Surrogate-model predictions

zinc-blende Si₀.₅Ge₀.₅, vanadium atom occupying a silicon lattice site adjacent to a phosphorus atom occupying a germanium lattice site, ordered mixed crystal | ML-HSE06 (remark: shallow levels aren't counted) | donor level (+/0) above Ev 0.15 eV